{"compound": "Zr3Ti2Sb3N", "space_group": "#193", "method": "ML-DFT (r2SCAN)", "bulk modulus [GPa]": 126}